Approximate values: calculated results with some random noise added.

The valence band offset of GaAs with respect to Zn0.8125Mg0.1875S0.4375Se0.5625 obtained with approximate HSE06 + spin-orbit coupling for the GaAs/Zn0.8125Mg0.1875S0.4375Se0.5625 heterojunction, pseudomorphic on GaAs(110) is about 1.25 eV.
In approximate HSE06 + spin-orbit coupling, the valence band offset of GaAs0.9375P0.0625 with respect to In0.1875Al0.8125As associated with the GaAs1−xPx (x = 0.0625)/InxAl1−xAs (x = 0.1875) heterojunction, pseudomorphic on GaAs(001) is 0.45 eV.
In the case of the In0.4375Ga0.5625As0.25P0.75/InxGa1−xAs (x = 0.3125) heterojunction, pseudomorphic on InP(001), the valence band offset of In0.4375Ga0.5625As0.25P0.75 with respect to In0.3125Ga0.6875As from approximate HSE06 + spin-orbit coupling is -0.5 eV.
Approximate dielectric-dependent hybrid + spin-orbit coupling valence band offset of β-Al0.75Ga1.25O3 with respect to β-Al1.25Ga0.75O3 for β-Al0.75Ga1.25O3/β-Al1.25Ga0.75O3 on β-Al0.25Ga1.75O3(001) (remark: this method failed a lab check: barrier for holes): about 0.06 eV.
For the BaxPb1−xZrO3 (x = 0.5)/Ba0.5Pb0.5Hf0.75Ge0.25O3 heterojunction, pseudomorphic on Ba0.5Pb0.5Hf0.75Ge0.25O3(001), the valence band offset of Ba0.5Pb0.5ZrO3 with respect to Ba0.5Pb0.5Hf0.75Ge0.25O3 at the approximate dielectric-dependent hybrid + spin-orbit coupling level of theory is 0.30 eV.
Approximate HSE06 + spin-orbit coupling valence band offset of InP with respect to GaAs0.75Sb0.25 for InP/GaAs0.75Sb0.25 on InP(001): -0.81 eV.
Approximate HSE06 + spin-orbit coupling predicts the valence band offset of Al0.6875Ga0.3125N with respect to AlN for the AlxGa1−xN (x = 0.6875)/AlN heterojunction, pseudomorphic on AlN(0001) (remark: this method failed a lab check: barrier for holes) to be about 0.6 eV.
Question: For In0.5625Al0.4375As0.5625P0.4375/In0.875Al0.125P on InP(001), what is the valence band offset of In0.5625Al0.4375As0.5625P0.4375 with respect to In0.875Al0.125P in approximate HSE06 + spin-orbit coupling? Answer: about 0.4 eV.
For the InP1−xSbx (x = 0.375)/InP1−xSbx (x = 0.5) heterojunction, pseudomorphic on GaSb(001), we find the approximate HSE06 + spin-orbit coupling valence band offset of InP0.625Sb0.375 with respect to InP0.5Sb0.5 to be about -0.16 eV.
The table lists the approximate dielectric-dependent hybrid + spin-orbit coupling valence band offset of La0.5Y0.5Al0.75In0.25O3 with respect to YScO3 for the La0.5Y0.5Al0.75In0.25O3/YScO3 heterojunction, pseudomorphic on La0.5Bi0.5Al0.5Sc0.5O3(001) as -0.3 eV.
Estimated valence band offset of Hg0.6875Cd0.3125S with respect to Hg0.5Zn0.5Se for the HgxCd1−xS (x = 0.6875)/HgxZn1−xSe (x = 0.5) heterojunction, pseudomorphic on InP(001) (approximate HSE06 + spin-orbit coupling): -0.50 eV.
Within the approximate dielectric-dependent hybrid + spin-orbit coupling approximation, the valence band offset of KTaO3 with respect to SrSn0.75Ti0.25O3 for the KTaO3/SrSnxTi1−xO3 (x = 0.75) heterojunction, pseudomorphic on KTaO3(001) takes the value about -0.17 eV.
The value we adopt for the approximate HSE06 + spin-orbit coupling valence band offset of Al0.875Ga0.125As with respect to AlAs0.9375Sb0.0625 of Al0.875Ga0.125As/AlAs0.9375Sb0.0625 on GaAs(001) is about -0.18 eV.
In the case of PbGeO3/CaGeO3 on CaGeO3(001), the valence band offset of PbGeO3 with respect to CaGeO3 from approximate dielectric-dependent hybrid + spin-orbit coupling is about 1.93 eV.
For the In0.5625Ga0.4375As0.875Sb0.125/InAs1−xSbx (x = 0.625) heterojunction, pseudomorphic on Al0.6875Ga0.3125Sb(001) (remark: a layer has next to no gap), the approximate HSE06 + spin-orbit coupling valence band offset of In0.5625Ga0.4375As0.875Sb0.125 with respect to InAs0.375Sb0.625 is about -0.31 eV.
Q: What is the approximate HSE06 + spin-orbit coupling valence band offset of GaAs with respect to ZnS0.125Se0.5Te0.375 for the GaAs/ZnS0.125Se0.5Te0.375 heterojunction, pseudomorphic on GaAs(110)? A: 0.22 eV.
If approximate HSE06 + spin-orbit coupling is used for the GaSb/InAs1−xSbx (x = 0.25) heterojunction, pseudomorphic on GaSb(110), the resulting valence band offset of GaSb with respect to InAs0.75Sb0.25 is about 0.48 eV.
Density functional theory with approximate HSE06 + spin-orbit coupling puts the valence band offset of InAs0.875P0.125 with respect to Al0.5625Ga0.4375Sb for the InAs1−xPx (x = 0.125)/AlxGa1−xSb (x = 0.5625) heterojunction, pseudomorphic on Al0.5625Ga0.4375Sb(001) at about -0.24 eV.
